# Surrogate-model predictions for possibly hypothetical materials

Cs$_5$SnBi$_2$P in P2$_1$/c, no. 14 (at 300 K) was studied in ML-r2SCAN+rVV10, where its Λ$_{median}$ of heat-carrying phonons equals 10.8 nm.
ScSn$_2$AsSe$_2$S$_4$ in P$\bar{1}$, no. 2 (at 300 K) was studied in ML-r2SCAN+rVV10, where its Λ$_{median}$ of heat-carrying phonons equals 8.1 nm.
Ca$_2$CdSbP in P2$_1$/m, no. 11 (at 300 K) was studied in ML-r2SCAN+rVV10, where its Λ$_{median}$ of heat-carrying phonons equals 22.0 nm.
Within ML-r²SCAN, Ta$_2$Co$_2$AlSb in I$\bar{4}$2d, no. 122 (at 300 K) is found to have a Λ$_{median}$ of heat-carrying phonons of 112 nm.
Ca$_2$Ga$_2$PdS$_5$O$_2$ in Pna2$_1$, no. 33 (at 300 K) was studied in ML-r2SCAN+rVV10, where its Λ$_{median}$ of heat-carrying phonons equals 13.7 nm.
Within ML-r²SCAN, RbErO$_2$ in R$\bar{3}$m, no. 166 (at 300 K) is found to have a Λ$_{median}$ of heat-carrying phonons of 21.2 nm.
Within ML-r2SCAN+rVV10, Tm3H6BrCl2 in C2/c (at 300 K) is found to have a Λ$_{median}$ of heat-carrying phonons of 30.8 nm.
K$_4$HfPt$_2$Se$_6$S$_{50}$ in P$\bar{1}$, no. 2 (at 300 K) was studied in ML-r2SCAN+rVV10, where its Λ$_{median}$ of heat-carrying phonons equals 6.0 nm.
Within ML-r2SCAN+rVV10, CaMg$_2$Br$_2$F$_4$ in P1, no. 1 (at 300 K) is found to have a Λ$_{median}$ of heat-carrying phonons of 12.6 nm.
Within ML-r2SCAN+rVV10, Sr$_3$SbBO$_3$ in P6$_3$/mmc, no. 194 (at 300 K) is found to have a Λ$_{median}$ of heat-carrying phonons of 27.2 nm.
Within ML-r²SCAN, Al$_2$SeO$_6$ in Pnnm, no. 58 (at 300 K) is found to have a Λ$_{median}$ of heat-carrying phonons of 83 nm.
Within ML-r²SCAN, RbLuO$_2$ in C2/c, no. 15 (at 300 K) is found to have a Λ$_{median}$ of heat-carrying phonons of 22.2 nm.
Within ML-r2SCAN+U+rVV10, VO(PO4) in P21/c (at 300 K) is found to have a Λ$_{median}$ of heat-carrying phonons of 23.5 nm.
Within ML-r2SCAN+rVV10, Ta$_2$KrO$_2$F$_8$ in P2$_1$2$_1$2$_1$, no. 19 (at 300 K) is found to have a Λ$_{median}$ of heat-carrying phonons of 10.3 nm.
RbY$_3$HfZrO$_9$ in P2$_1$/m, no. 11 (at 300 K) was studied in ML-r²SCAN, where its Λ$_{median}$ of heat-carrying phonons equals 35.4 nm.
RbRuO$_2$ in C2/c, no. 15 (at 300 K) was studied in ML-r²SCAN, where its Λ$_{median}$ of heat-carrying phonons equals 9.7 nm.